Estimated by a model fitted to DFT

cubic Nb3Sn(110)/orthorhombic CaBr2(110) by surrogate r²SCAN+rVV10 (remark: this method failed a lab check: work of separation) → work of separation 0.82 J/m²
fcc Al(100)/orthorhombic Sr3GeO(010) by surrogate r²SCAN+rVV10 (remark: this method failed a lab check: work of separation) → work of separation 1.21 J/m²
tetragonal Hf3Ge2(100)/fluorite-type NiSi2(110) by surrogate r²SCAN+rVV10 → work of separation 2.9 J/m²
cubic LaTe(100)/hexagonal ZnO(0001)B by surrogate r²SCAN+rVV10 (remark: this method failed a lab check: work of separation) → work of separation 2.31 J/m²
cubic RuS2(100)/hexagonal InGaO3(0001) by surrogate r²SCAN+rVV10 → work of separation 1.26 J/m²
orthorhombic NiGe(001)/trigonal SrMg2Bi2(10-11) by surrogate r²SCAN+rVV10 (remark: this method failed a lab check: work of separation) → work of separation 0.96 J/m²
α-Pt2Si(100)/tetragonal V3B2(110) by surrogate r²SCAN+rVV10 → work of separation 4.91 J/m²
Ir(111) bonded to AlN(11−20) by surrogate r²SCAN+rVV10 (remark: this method failed its lab check) → work of separation 2.4 J/m²
tetragonal TiAl3(001)/monoclinic ZrSe3(001) by surrogate r²SCAN+rVV10 (remark: this method failed a lab check: work of separation) → work of separation 1.67 J/m²
NaCl-type ThGe(100)/tetragonal BaHI(001) by surrogate r²SCAN+rVV10 (remark: this method failed a lab check: work of separation) → work of separation 0.34 J/m²
hexagonal LaGa2(10-12)/fcc Th(111) by surrogate r²SCAN+rVV10 → work of separation 2.35 J/m²
Ca(111) on Sr-ended SrMoO3(001) (cubic perovskite structure) by surrogate r²SCAN+rVV10 (remark: this method has passed no lab check, and failed one on pairs that react) → work of separation 1.09 J/m²
Fd-3m YRh2(111) on R-3m Ba3Nb2O8(0001) by surrogate r²SCAN+rVV10 (remark: this method failed a lab check: work of separation) → work of separation 1.34 J/m²
Fd-3m TiW(110) [bcc (110)] on P63/mmc Hf(10-10) by surrogate r²SCAN+rVV10 → work of separation 4.09 J/m²
Fm-3m Pd(100) on R-3m Pt2Te3(0001) by surrogate r²SCAN+rVV10 → work of separation 2.07 J/m²
fcc Au(100)/β-Mo2N(100) by surrogate r²SCAN+rVV10 → work of separation 3.07 J/m²
R32 Ni3Se2(10-11) on F-43m GaN(110) by surrogate r²SCAN+rVV10 (remark: this method failed a lab check: work of separation) → work of separation 0.89 J/m²
cubic MgSe(100)/rhombohedral NaErS2(10-14) by surrogate r²SCAN+rVV10 → work of separation 1 J/m²
cubic CuBr(110)/cubic ZnAl2O4(110) by surrogate r²SCAN+rVV10 → work of separation 0.82 J/m²
C15 HfMo2(111)/monoclinic Sc2Si2O7(110) by surrogate r²SCAN+rVV10 (remark: this method failed a lab check: work of separation) → work of separation 1.78 J/m²
hexagonal AuSn(10-10)/B2 VTc(111) by surrogate r²SCAN+rVV10 → work of separation 3.07 J/m²
hexagonal ZrNi3(0001)/cubic KCl(100) by surrogate r²SCAN+rVV10 (remark: this method failed a lab check: work of separation) → work of separation 0.62 J/m²
cubic Cu3NbS4(100)/orthorhombic MoO3(100) by surrogate r²SCAN+rVV10 → work of separation 0.49 J/m²
C15 ZrW2(110)/cubic InSb(110) by surrogate r²SCAN+rVV10 (remark: this method failed a lab check: work of separation) → work of separation 2.76 J/m²